Estimates for ideal, clean interfaces

tetragonal lanthanum oxyfluoride (101) with a 3C-Ag (110) overlayer by ML-predicted r2SCAN+rVV10 (remark: this method failed a lab check: work of separation) => work of separation 0.71 J/m²
cubic spinel zinc thioaluminate (100) with a C49 zirconium disilicide (010) overlayer by ML-predicted r2SCAN+rVV10 (remark: this method failed a lab check: work of separation) => work of separation 1.97 J/m²
Im-3m Li(110) on P6/mmm ZrB2(11-20) by ML-predicted r2SCAN+rVV10 => work of separation 2.47 J/m²
Pt3Sn (111)/iridium oxide (101) (rutile structure) by ML-predicted r2SCAN+rVV10 (remark: this method has passed no lab check, and failed one on pairs that react) => work of separation 2.2 J/m²
3C-Ag (111) with a cubic LaPd3 (100) overlayer by ML-predicted r2SCAN+rVV10 => work of separation 2.54 J/m²
Cu3Au-type HfIr3 (100) with a marcasite-type nickel diantimonide (101) overlayer by ML-predicted r2SCAN+rVV10 => work of separation 3.28 J/m²
potassium (110)/sodium oxide (111) (antifluorite structure) by ML-predicted r2SCAN+rVV10 (remark: this method failed a lab check: a work of adhesion's change between two substrates) => work of separation 0.23 J/m²
hexagonal LiPd (10-10) with an orthorhombic chromium monoboride (010) overlayer by ML-predicted r2SCAN+rVV10 => work of separation 3.39 J/m²
cubic hafnium oxide (110) with a tetragonal barium titanate (110) overlayer by ML-predicted r2SCAN+rVV10 => work of separation 1.25 J/m²
hcp erbium (10-10) with a hexagonal Ru2B3 (10-11) overlayer by ML-predicted r2SCAN+rVV10 => work of separation 4.19 J/m²
Pnnm CuSe2(101) on Fd-3m TiW(100) [bcc (100)] by ML-predicted r2SCAN+rVV10 => work of separation 4.62 J/m²
rhombohedral RbSmSe2 (10-11) with a tetragonal copper gallium diselenide (110) overlayer by ML-predicted r2SCAN+rVV10 => work of separation 0.36 J/m²
P4/mmm MnIr(101) on P4/mmm TaRu(110) by ML-predicted r2SCAN+rVV10 => work of separation 4.67 J/m²
hexagonal copper(II) sulfide (0001) with a tetragonal ditantalum silicide (112) overlayer by ML-predicted r2SCAN+rVV10 => work of separation 3.48 J/m²
cubic thallium hexachloroplatinate (111) with a rhombohedral yttrium oxyfluoride (0001) overlayer by ML-predicted r2SCAN+rVV10 => work of separation 0.41 J/m²
P212121 ZnO2H2(001) on P63mc GaN(10-10) by ML-predicted r2SCAN+rVV10 => work of separation 1.87 J/m²